Surrogate-model predictions

Compound & Method & Remark & Work of separation [J m-2] \\
\hline
TaAs$_{2}$(20$\bar{1}$) [C2/m]/Ti$_{3}$AlC$_{2}$(0001) [P6$_{3}$/mmc] interface & ML-r²SCAN+rVV10 & - & 4 \\
LaMg(100) [Pm$\bar{3}$m]/NiB(111) [Cmcm] interface & ML-r²SCAN+rVV10 & - & 3.01 \\
TiSe$_{2}$(0001) [P$\bar{3}$m1]/YP(100) [Fm$\bar{3}$m] interface & ML-r²SCAN+rVV10 & - & 0.66 \\
Mo$_{2}$N(001) [I4$_{1}$/amd]/Y$_{2}$C(10$\bar{1}$4) [R$\bar{3}$m] interface & ML-r²SCAN+rVV10 & - & 2.43 \\
Bi$_{2}$In$_{4}$S$_{9}$(100) [P2$_{1}$/m]/LiC(011) [Immm] interface & ML-r²SCAN+rVV10 & - & 0.31 \\
Sm$_{2}$O$_{2}$Se(01$\bar{1}$1) [P$\bar{3}$m1]/La$_{2}$O$_{2}$Se(01$\bar{1}$1) [P$\bar{3}$m1] interface & ML-r²SCAN+rVV10 & - & 1.31 \\
Os(0001) on MgSiN2(100) (β-NaFeO2 structure) & ML-r²SCAN+rVV10 & this method failed its lab check & 2.57 \\
SrTl(110) [Pm$\bar{3}$m]/SrBi$_{2}$Ta$_{2}$O$_{9}$(110) [Cmc2$_{1}$] interface & ML-r²SCAN+rVV10 & this method failed a lab check: work of separation & 1.74 \\